Estimates, from a fitted model

For each compound: ML-estimated dielectric constant; ML-estimated average volume per atom [Å³]; ML-estimated bulk modulus [GPa]; ML-estimated forbidden gap [eV]
Cu3CdO4 is 11.7 11.37 90 1.3
CoHKO9P2Sc (P-1) is 7.7 12.10 64 3.3
BaTaAsO2 is 45.1 17.73 110 0.77
La3Y3Sc2O12 is 23.5 14.24 150 5.5
Tl3SbSe2.7O0.3 is 33.1 29.1 19 1.2
BaGeP2 is 16.5 25.8 50 1.5
RbAgBr2O6 is 7.1 17.27 22 3.9
Ag2NiF4 is 7.7 12.99 73 3.6
KH4FO2 is 5.5 10.77 19 7.5
MgSnGeS5 is 11.5 23.1 36 2.4
CrO2Cl2 is 4.48 21.4 11 2.2
MgGeO2 is 9.4 13.58 74 3.4
Cu4YB3O10 is 8.7 10.64 100 2.6
GdCsH2S2O9 is 7.1 13.98 37 6.5
AgBiMoSO8 is 21.0 13.47 61 2.8
Ca2CdSi2O7 (P-42_1m, tetragonal) is 11.2 13.12 100 5.6
ZrCoSb2O8 is 14.5 11.71 170 2.5
CaW0.89Mo0.11O4 is 10.8 12.97 80 4.5
Cl4CrNa is 5.4 23.5 18 2.5
PrTcWO8 (P2_1/c, monoclinic) is 12.6 15.02 55 2.5
Mg3WN4 is 9.6 12.80 120 3.5
DyTiNbO6 is 27.0 12.03 160 3.6
ZnSn0.17Ti0.83O3 is 44.4 10.47 190 3.4
CuEuYO4 is 17.1 12.54 140 1.8